## Ta15SiN5 (space group P2_1)
ML-r2SCAN, quasi-harmonic to first order results
mean linear thermal expansion coefficient at 300 K from r2SCAN: 5.4 ×10⁻⁶ K⁻¹

## Rb6Al2TeSe3S4 (space group P-1), (111) surface
ML-r2SCAN meta-GGA results
surface energy γ: 0.19 J m-2

## SrGeO3/LaAlO3 heterojunction, pseudomorphic on LaAlO3(001)
an ML model of a dielectric-dependent hybrid with spin–orbit coupling results
remark: this method failed a lab check
valence-band edge of SrGeO3 above that of LaAlO3: -0.06 eV

## (01-12) CaSiN2 surface (space group R-3m), from the bulk band edges
ML-HSE06 hybrid DFT results
valence band maximum below the vacuum level: 3.77 eV

## ScTiP5O16 (space group Pm), temperature: 300
ML-r2SCAN meta-GGA results
average LTC at 300 K excluding isotope scattering, from r2SCAN Boltzmann transport calculations: 1.46 W/m-K

## (10-10) hexagonal Ta2N surface (space group P-31m)
ML-r2SCAN meta-GGA results
surface energy γ: 3.04 J m-2

## Cu4Si (space group I4/m)
ML-r2SCAN meta-GGA results
estimated band gap: 0.00 eV

## BaGeO3 (space group C2/c), substitutional Ag on the Ge site, growth conditions giving the lowest defect formation energy
ML-r2SCAN with HSE06 band edges results
remark: further charges may be stable
formation energy (EF = Eg/2): 2.73 eV